These calculated values have been blurred a little, so none is exact.

The approximate r2SCAN+rVV10 with HSE06 band edges value of the p-type Schottky barrier for monolayer MoSi2N4 on Os(0001) (remark: this method failed a lab check: a barrier's change between two contacts, against spectra) is about 0.9 eV.
Modelling a film of palladium ditelluride on 6H-SiC(0001) (remark: this method failed its lab check) with approximate r2SCAN with HSE06 band edges, one finds that the p-type Schottky barrier is about 2.4 eV.
Within approximate r2SCAN with HSE06 band edges, the p-type Schottky barrier for a crystalline MoTi/a-Al₂O₃ gate stack, with 2 interfacial O atoms per nm² (remark: a learned potential made the glass; doubtful) comes to about 3.67 eV.
Result for ZrW2 on 4H-SiC(0001) (remark: this method failed its lab check), approximate r2SCAN with HSE06 band edges level, p-type Schottky barrier: about 2.69 eV.
Evaluating the p-type Schottky barrier for the zirconium disulfide monolayer/iridium oxide (110) interface (remark: this method failed a lab check: a barrier's change between two contacts, against spectra) with approximate r2SCAN+rVV10 with HSE06 band edges gives 1.07 eV.
Approximate r2SCAN with HSE06 band edges predicts the p-type Schottky barrier for a film of tungsten on AlGaN₂(0001) (remark: this method failed its lab check) to be about 2.05 eV.
Using approximate r2SCAN+rVV10 with HSE06 band edges, we find that the p-type Schottky barrier for Fd-3m Bi2Ru2O7(100) on Pa-3 MgTe2(100) (remark: this method failed a lab check: a barrier's change between two metals on one substrate) is about 0.53 eV.
Using approximate r2SCAN with HSE06 band edges, we find that the p-type Schottky barrier for a film of niobium on germanium(001) is 0.58 eV.
Our approximate r2SCAN with HSE06 band edges estimate of the p-type Schottky barrier for an Al₃Mo/a-ZrO₂ gate stack (remark: a learned potential made the glass; doubtful) is about 3.24 eV.
Modelling the MoSi₂N₄ monolayer/vanadium disulfide interface (remark: this method failed a lab check: a barrier's change between two contacts, against spectra) with approximate r2SCAN+rVV10 with HSE06 band edges, one finds that the p-type Schottky barrier is 0.24 eV.
With the approximate r2SCAN with HSE06 band edges functional, the p-type Schottky barrier for ErS on Si(001) (remark: this method failed its lab check; 4f levels left out) works out to 0.74 eV.
